Crystal, Symmetry, Method, Remark, Highest phonon wavenumber at q = 0 (without LO–TO splitting) [cm-1]
Ag1 La1 Se3 Sr1, Pnma, ML-r2SCAN+rVV10, without LO-TO splitting, 186
Au1 Ba2 F3 O8 Re2, P1, ML-r2SCAN, without LO-TO splitting, 1008
Cu1 Rh1 Se4 Sn1, Imma, ML-r2SCAN, without LO-TO splitting, 261
Ge1 Mg6 O8, Fm-3m, ML-PBEsol, without LO-TO splitting, 625
Mo1 O7 Si2, I2_12_12_1, ML-r2SCAN, without LO-TO splitting, 1168
BiVO4, I41/amd, ML-HSE06, without LO-TO splitting, 912
Ca3 Cu1 Ge5 O14, P321, ML-r2SCAN, without LO-TO splitting, 852
GeSiS4, I-4, ML-r2SCAN, without LO-TO splitting, 523
Cu1 Ga2 O4, Fd-3m, ML-r2SCAN, without LO-TO splitting, 676
FeScTaO5, P-1, ML-r2SCAN+U, without LO-TO splitting, 823
Ba1 Ti1, Cmcm, ML-r2SCAN, without LO-TO splitting, 215
Sr2EuRuO6, P21/c, ML-r2SCAN, without LO-TO splitting, 707
Ce4 Cu3 O12 Sr1, Im-3, ML-r2SCAN, without LO-TO splitting, 621
Ce2 Ge1 O4 Te1, Pbcm, ML-r2SCAN+U, without LO-TO splitting, 737
Np1 O5 W1, P-1, ML-r2SCAN+U, without LO-TO splitting, 881
Tl2NaAl3F12, R-3m, ML-r2SCAN, without LO-TO splitting, 690